Approximate values from a learned model for real and hypothetical materials:

MgTaSbO6 (P-31c, #163), at 300 K by ML-DFT-r2SCAN -> constant-volume heat capacity 2.63 MJ/(m³ K)
spinel Lu2MnSe4, at 300 K by ML-DFT-r2SCAN -> constant-volume heat capacity 1.51 MJ/(m³ K)